Rough figures, taken from calculations and perturbed at random.

With exchange and correlation described by approximate r2SCAN, the lowest energy found at a separation of 4.91 Å relative to the nearest-neighbor pair (charge state 0) for F on O's site next to N on O's site in HfSiO4 (I41/amd) is about 0.4 eV.
For the GaAs-on-Ge(001) heterojunction, the CBO (GaAs relative to Ge) expected from approximate HSE06 is about -0.25 eV.
Based on approximate HSE06 with spin–orbit coupling, the CBO (second layer relative to the first layer) for In0.9375Ga0.0625As/Al0.9375Ga0.0625Sb on GaSb(001) is estimated at 1.47 eV.
Approximate HSE06 predicts the E_m in the (0 0 1) plane for diffusion of interstitial helium in bulk 2H-tungsten diselenide (P63/mmc, q=0) to be about 0.73 eV.
Modelling cadmium in titanium at 900 K with approximate r2SCAN, one finds that the free energy of solute segregation to grain boundaries is -0.20 eV.
The binding energy ((Ge_Si–N_O)^{•} from Ge_Si^{×} + N_O^{•}, energy cost of separating the pair) obtained with approximate r2SCAN for a nitrogen atom occupying an oxygen lattice site next to a germanium atom occupying a silicon lattice site (NO–GeSi) in α-quartz silicon dioxide is about 0.20 eV.
With exchange and correlation described by approximate r2SCAN, the metastable charge-state transition level (-/2-) referenced to the VBM for Cl on O's site next to Ta on Zr's site in monoclinic ZrO2 (P21/c) is about 4.41 eV.
